Estimates, from a fitted model

# ML-estimated mean atomic volume [Å³]; ML-estimated shear modulus [gigapascals]
KAuC2Cu2: 20.1 21.7
hexagonal Be3Al1.96Sc0.04Ge6O18 (P6/mcc, no. 192): 12.13 63
BaHfS1.28Se1.72: 26.5 33.0
CeCoSi0.01Ge0.99: 19.70 40.7
potassium sodium lead oxide (KNa3PbO4): 16.54 20.9
cubic tin lead oxide (SnPb7O8) (Fm-3m, no. 225): 19.62 17.6
K2Sr3P4H4O12: 13.91 21.8
hexagonal niobium tantalum gallium carbide (Nb1.9Ta0.1GaC) (P63/mmc, no. 194): 14.31 110
Rb2CrH8Br5O4: 18.07 7.0
Er6PH6NO6: 11.85 59
Hf6H14PbN4Br4: 13.69 21.9
Br3N: 29.6 5.0
Mg3AlSe4Cl: 23.6 20.8
NdHSe5S: 23.1 16.2
potassium oxide (K3O): 41.6 3.12
CoGeI: 21.4 29.3
Ho3Sb4Pt7: 19.60 40.4
EuIn4Pd2 intermetallic: 21.8 34.4
magnesium lithium molybdenum arsenide (Mg4LiMo2As7): 20.4 32.3
lithium tin sulfide (LiSnS2): 19.84 24.1
Hg6P4WCl6: 23.8 14.6
orthorhombic neodymium strontium chromium oxide (NdSr3Cr2O8) (Fmm2, no. 42): 13.47 67
Ca2Ga5As5: 22.7 40.3
Cu5Ga2Yb intermetallic: 14.30 41.4